Learned estimates of DFT results for known or invented materials (not calculations)

With ML-HSE06 hybrid DFT, we obtain for Sn_As in As4Sn3 (space group P6_3/m) (remark: further charges may be stable) an E(0/−1) - E_VBM of 0.48 eV. With ML-r2SCAN with HSE06's shift, we obtain for amorphous Fe91Mg9 oxynitride with 35% N (remark: a learned potential made the glass; this method failed a lab check) a predicted Tauc optical gap of 3.09 eV. Calculations on amorphous S61H20C19 at 2.053 g/cm³ with ML-r2SCAN+rVV10 (remark: a learned potential made the glass) yield a ΔEf of 0.08 eV/atom. Calculations on the BaGeF6(11-20)/CuGaS2(101) interface with ML-r2SCAN+rVV10 with HSE06 band edges yield a ΔEv (BaGeF6 relative to CuGaS2) of -5.38 eV. With ML-r2SCAN+rVV10, we obtain for MnNi2S3 (space group P2_1/m) a predicted bandgap of 0.00 eV. With ML-RPBE, we obtain for a (1 0 0)-oriented Ge2Li2Nd surface (space group Pca2_1) an Ead of O using RPBE of -1.79 eV. With ML-r2SCAN+rVV10 with HSE06 band edges, we obtain for P4/nmm SrTiN2(001) on Fm-3m MgS(100) a ΔEv (SrTiN2 relative to MgS) of 0.47 eV. Calculations on B2Be3O6 (space group R-3c) with ML-HSE06 hybrid DFT yield a predicted bandgap of 7.44 eV. Calculations on neutral V_Cd in CdMgTe2 (space group P-4m2) (Cd-rich growth conditions) with ML-r2SCAN+rVV10 yield a ΔEf of 3.29 eV. Calculations on the CdAs2(100)/MgO(100) interface with ML-r2SCAN+rVV10 with HSE06 band edges yield a ΔEv (CdAs2 relative to MgO) of 2.53 eV. With ML-HSE06 hybrid DFT, we obtain for perovskite BiO3Rh a high-frequency dielectric constant ε∞ of 9.1. Calculations on Ge2Na2Se6Zn (space group I4/mcm) with ML-r2SCAN+rVV10 yield a B0 of 23.9 GPa. Calculations on Au8Cl11I3La2 (space group P6_3/mmc) (temp. 300 K) with ML-r2SCAN+rVV10 yield an isotopically pure lattice thermal conductivity of 0.39 W/m·K. Calculations on a-Se-Ta-As (33 at.% Ta and 4 at.% As, balance Se) with ML-r2SCAN meta-GGA (remark: a learned potential made the glass) yield a static relative permittivity of 16.5. With ML-r2SCAN meta-GGA, we obtain for CuO3Sn (space group Pnma) an effective mass of holes of 5.9 m_0. With ML-r2SCAN meta-GGA, we obtain for the La impurity in Ni at T = 600 K a Gibbs energy of GB segregation of -2.20 eV.